Learned estimates of DFT results (not simulated directly).

| formula | space group | method | bulk modulus B [GPa] |
|---|---|---|---|
| SrSn6Ga2 | #38 | ML-r²SCAN | 43 |
| PdIn2Ge | I4/mmm | ML-r²SCAN | 79 |
| Zr4CrP | P4/mcc | ML-r²SCAN | 110 |
| MgNb2Zn3P8O29 | #12 | ML-r²SCAN | 83 |
| CrLa6Fe | P4/mmm | ML-r²SCAN | 31 |
| Cu6In | #51 | ML-r²SCAN | 138 |
| Ca2YScS4 | P2/m | ML-r²SCAN | 79 |
| Mg2AlTi3S8 | #166 | ML-r2SCAN+rVV10 | 85 |
| Al6PtSi | #200 | ML-r²SCAN | 111 |
| Ba2CaSi6N4O9 | #2 | ML-r²SCAN | 91 |
| Na2Ga2O3F2 | C2/m | ML-r²SCAN | 83 |
| CaCoAu6 | #123 | ML-r²SCAN | 111 |
| C10H12F2NaO6 | #15 | ML-r2SCAN+rVV10 | 14 |
| La3Pd7In2 | R-3m | ML-r²SCAN | 105 |
| V3MnTe7Se | #160 | ML-r2SCAN+rVV10 | 32 |
| TaRh2Ti | P4/mmm | ML-r²SCAN | 237 |
| Ni5ZnSb | #123 | ML-r²SCAN | 166 |
| SiBAsO6 | #5 | ML-r2SCAN+rVV10 | 42 |
| Mg2TcF7 | #12 | ML-r²SCAN | 80 |
| Pb2Cr3S8 | #12 | ML-r2SCAN+U | 50 |
| Sc2Mo3Pd4 | #62 | ML-r²SCAN | 179 |
| MnSiIO | P4/nmm | ML-r2SCAN+rVV10 | 20 |
| Sr3Y2Al10Zn2Ga3 | Amm2 | ML-r²SCAN | 62 |
| CaMn4Ni5 | P4/mmm | ML-r²SCAN | 113 |